Approximate values from a learned model.

Calculations on TiN (100) (Fm-3m) on a SrF2 (111) (Fm-3m) substrate with ML-r²SCAN+rVV10 (remark: this method failed a lab check) yield a work of separation of 0.62 J/m². Calculations on VB2 (10-12) (P6/mmm) on an AgAlS2 (101) (I-42d) substrate with ML-r²SCAN+rVV10 (remark: this method failed a lab check) yield a work of separation of 2.12 J/m². Calculations on Ge2Sb2Te5 (0001) (P-3m1) on a W (111) (Im-3m) substrate with ML-r²SCAN+rVV10 (remark: this method failed a lab check) yield a work of separation of 2.41 J/m². With ML-r²SCAN+rVV10, we obtain for Ar (100) (Fm-3m) on an YZn (100) (Pm-3m) substrate (remark: this method failed a lab check) a work of separation of 0.26 J/m². With ML-r²SCAN+rVV10, we obtain for TbZn (100) (Pm-3m) on a ZnTe (110) (F-43m) substrate (remark: this method failed a lab check) a work of separation of 1.76 J/m². Calculations on Fm-3m PbTe(100) on I4/mmm Pa(110) with ML-r²SCAN+rVV10 (remark: this method failed a lab check) yield a work of separation of 1.69 J/m². With ML-r²SCAN+rVV10, we obtain for CdTe (110) (F-43m) on a Te2SO7 (010) (Pmn21) substrate (remark: this method failed a lab check) a work of separation of 0.16 J/m². Calculations on InGaAs2 (100) (P-4m2) [zincblende (110)] on a Ca2Ge (001) (Pnma) substrate with ML-r²SCAN+rVV10 (remark: this method failed a lab check) yield a work of separation of 1.34 J/m². Calculations on R-3m RbTbS2(0001) on Fd-3m Ge(110), fit 3 with ML-r²SCAN+rVV10 (remark: this method failed a lab check) yield a work of separation of 0.32 J/m². With ML-r²SCAN+rVV10, we obtain for P4/nmm LaOF(001) on Pm-3m ScRh3(111) (remark: this method failed a lab check) a work of separation of 1.75 J/m². Calculations on Ti3AlN (110) (Pm-3m) on a KMnF3 (110) (Pm-3m) substrate with ML-r²SCAN+rVV10 (remark: this method failed a lab check) yield a work of separation of 2.12 J/m². With ML-r²SCAN+rVV10, we obtain for Ho (10-10) (P63/mmc) on a BN (110) (F-43m) substrate (remark: this method failed a lab check) a work of separation of 2.16 J/m².